Yb14Cd21NiGe21B3 (C2/m) was studied in ML-r2SCAN, where its density ρ equals 8.31 g/cc.
Within ML-r2SCAN, PtCu2Au3 (C2/m) is found to have a density ρ of 16.6 g/cc.